Estimates for ideal, clean interfaces

ML-estimated r²SCAN+rVV10 run on cubic SrMg(110)/orthorhombic SrHfO3(010) stack (remark: this method failed a lab check: work of separation) finished: W_sep = 0.91 J/m^2
ML-estimated r²SCAN+rVV10 run on hexagonal ThNi2(0001)/cubic Co(111) stack finished: W_sep = 3.94 J/m^2
ML-estimated r²SCAN+rVV10 run on tetragonal Mo2B(001)/tetragonal CoPt(001) stack finished: W_sep = 5.68 J/m^2
ML-estimated r²SCAN+rVV10 run on orthorhombic PtGe2(101)/orthorhombic YCuS2(100) stack (remark: this method failed a lab check: work of separation) finished: W_sep = 0.83 J/m^2
ML-estimated r²SCAN+rVV10 run on hexagonal MoC(10-10)/cubic Nb(110) stack finished: W_sep = 6.46 J/m^2
ML-estimated r²SCAN+rVV10 run on Immm K2PtS2(011) on P-421m BaTe3(001) finished: W_sep = 0.29 J/m^2
ML-estimated r²SCAN+rVV10 run on tetragonal Ba2PbO4(001)/orthorhombic Sb2Se3(100) stack finished: W_sep = 0.47 J/m^2
ML-estimated r²SCAN+rVV10 run on cubic NaBr(110)/tetragonal BaTiO3(110) stack finished: W_sep = 0.88 J/m^2
ML-estimated r²SCAN+rVV10 run on cubic RbI(100)/orthorhombic GdAlO3(100) stack finished: W_sep = 0.42 J/m^2
ML-estimated r²SCAN+rVV10 run on tetragonal Mg2NF(101)/hexagonal MnTe(0001) stack finished: W_sep = 0.47 J/m^2
ML-estimated r²SCAN+rVV10 run on rhombohedral RbDyO2(0001)/cubic Li2Te(111) stack finished: W_sep = 0.27 J/m^2
ML-estimated r²SCAN+rVV10 run on Fm-3m LaTe(100) on P213 PtAl(100) finished: W_sep = 1.75 J/m^2
ML-estimated r²SCAN+rVV10 run on tetragonal HgCdTe2(001) [zincblende (100)]/cubic KCl(100) stack finished: W_sep = 0.27 J/m^2
ML-estimated r²SCAN+rVV10 run on orthorhombic HfTe5(021)/hexagonal WB2(0001) stack finished: W_sep = 2.31 J/m^2
ML-estimated r²SCAN+rVV10 run on Pnma CaSnO3(001) on P63/mmc BaNiO3(11-20) finished: W_sep = 1.04 J/m^2
ML-estimated r²SCAN+rVV10 run on P63/mcm Y5Ge3(0001) on P63/mcm Zr5Al3C(0001) finished: W_sep = 3.76 J/m^2